Predictions of a model fitted to DFT for possibly hypothetical materials

Compound, Space group, System, Functional, Remark, Ionization potential [eV]
K2RbLi3Gd6S12, "Cmc21, orthorhombic", (100) facet, ML-DFT (LDA), -, 4.83
BaMgF4, "I41/a, tetragonal", (123) facet, ML-DFT (r2SCAN), -, 8.08
Ag2Zn2ZrGeO4(AsO4)2, C2/c, (110) surface, ML-DFT (r2SCAN), -, 6.23
MgSi3ON4, C2/m, (100) surface, ML-DFT (r2SCAN), -, 5.27
Ni3GeO6, "R3, rhombohedral", (11-20) facet, ML-r2SCAN+U, -, 6.55
BaBi15Ti12O48, "P1, triclinic", (01-1) facet, ML-DFT (r2SCAN), -, 5.96
KCu3Se2, P-3m1, (0001) surface, ML-DFT (r2SCAN), -, 3.18
LaTiVO6, Pna21, (100) surface, ML-DFT (r2SCAN), -, 7.17
RbK2Zn2F7, "I4/mmm, tetragonal", (105) facet, ML-DFT (r2SCAN), -, 6.31
BiGa7Se20, "R3, rhombohedral", (12-32) facet, ML-DFT (r2SCAN), -, 5.54
PdGe2O6, P42/mnm, (110) surface, ML-DFT (r2SCAN), -, 7.57
C20H14N4, "P-1, triclinic", (001) facet, ML-DFT (r2SCAN), -, 5.17
Pb35Bi2Ti11O72, "Pm, monoclinic", (10-1) facet, ML-r2SCAN+rVV10, -, 5.09
Rb6Cu2TeSe3S4, "P21/m, monoclinic", (011) facet, ML-DFT (r2SCAN), -, 3.59
MgGa2SiAs4, I-42m, (102) surface, ML-DFT (r2SCAN), -, 5.29
EuTm7Sc8O24, "Cmme, orthorhombic", (011) facet, ML-DFT (r2SCAN), 4f levels left out, 5.95
Be4PoSe3, I-42m, (102) surface, ML-r2SCAN+rVV10, -, 5.69
Rb2BaMo2O8, Cmm2, (011) surface, ML-r2SCAN+rVV10, -, 6.05
CsSmF4, "Cmcm, orthorhombic", (010) facet, ML-DFT (r2SCAN), 4f levels left out, 7.03
NaMgBr3, Pnma, (100) surface, ML-DFT (r2SCAN), -, 7.23
CuZnO2, "C2/m, monoclinic", (100) facet, ML-r2SCAN+U, -, 5.41
Al4P2O9, "Pbam, orthorhombic", (010) facet, ML-DFT (r2SCAN), -, 6.79
CdMnO3, Pnma, (110) surface, ML-r2SCAN+U+rVV10, -, 6.42
Si2MoO6, Pbcn, (110) surface, ML-r2SCAN+U, -, 6.31
La2Mg2Te5, "R-3m, rhombohedral", (0001) facet, ML-r2SCAN+rVV10, -, 6.16
Bi2MgO4, "P-6, hexagonal", (0001) facet, ML-DFT (r2SCAN), -, 4.83
MgCr2O4, "Fd-3m, cubic", (311) facet, ML-DFT (r2SCAN), -, 4.40
AgInS2, "P2/m, monoclinic", (100) facet, ML-DFT (r2SCAN), -, 5.74
MgThO3, "Ima2, orthorhombic", (010) facet, ML-DFT (r2SCAN), -, 6.00
BaSrPt2O6, "C2/m, monoclinic", (001) facet, ML-DFT (r2SCAN), -, 2.03
VO(PO4), Pnma, (101) surface, ML-r2SCAN+rVV10, -, 7.95
Sr4MoO6, C2/c, (010) surface, ML-r2SCAN+U, -, 2.10